Formula  Theory  Interfacial energy [J m⁻²]
ZrNi₂Si₂/Ga₂AsP (001)  ML-r²SCAN  0.9
Mo3S4 on N-terminated diamond(111)  ML-r²SCAN  4.4